## amorphous vanadium-germanium-tellurium-selenium (7 at.% V, 6 at.% Ge, 66 at.% Te and 21 at.% Se)
ML-DFT-r2SCAN results
remark: a learned potential made the glass
static dielectric constant: 27.3

## amorphous La₁₈.₅Sr₈Zr₇.₂Ga₆.₄O₅₉.₈
ML-DFT-r2SCAN results
remark: a learned potential made the glass
static dielectric constant: 20.6

## amorphous Hf₂₅.₇Ba₁₁.₈Al₄.₆O₃₃.₆N₂₄.₃
ML-DFT-r2SCAN results
remark: a learned potential made the glass
static dielectric constant: 17.4

## amorphous La₃₃.₆Si₁₀O₂₈.₂N₂₈.₂
ML-DFT-r2SCAN results
remark: a learned potential made the glass
static dielectric constant: 25.9

## amorphous Si₁₅.₈Al₁₀.₇Y₆.₆B₃.₇O₆₃.₂
ML-DFT-r2SCAN results
remark: a learned potential made the glass
static dielectric constant: 7.18

## amorphous Hf₁₈.₆Zr₁₅.₁Sc₁.₄O₅₅.₁N₉.₇
ML-DFT-r2SCAN results
remark: a learned potential made the glass
static dielectric constant: 23.3

## amorphous Zn₂₂.₄Sn₁₁.₄Si₆.₉O₅₉.₂
ML-DFT-r2SCAN results
remark: a learned potential made the glass
static dielectric constant: 12.1

## amorphous Si₃₀Mg₁₅.₅O₁₂.₅N₄₂
ML-DFT-r2SCAN results
remark: a learned potential made the glass
static dielectric constant: 9.5

## amorphous SiBN:H (14 at.% Si, 35 at.% B, 32 at.% N and 19 at.% H, 1.729 g/cm3)
ML-DFT-r2SCAN results
remark: a learned potential made the glass
static dielectric constant: 5.45

## amorphous Ge27S57Te16
ML-DFT-r2SCAN results
remark: a learned potential made the glass
static dielectric constant: 7.9

## amorphous Si₂₁.₁B₈Al₄.₄Sr₂.₉O₆₃.₆
ML-DFT-r2SCAN results
remark: a learned potential made the glass
static dielectric constant: 4.85

## amorphous aluminum hafnium oxynitride (Hf/(Al+Hf) = 0.49, N/(N+O) = 0.38)
ML-DFT-r2SCAN results
remark: a learned potential made the glass
static dielectric constant: 16.1